A (310) slab of ScSn$_{4}$N$_{4}$ (space group #87) was studied in an ML model of the study of adsorption in HSE06+D4 (starting from r2SCAN's structures), where its adsorption energy of O by HSE06+D4 equals -0.05 eV.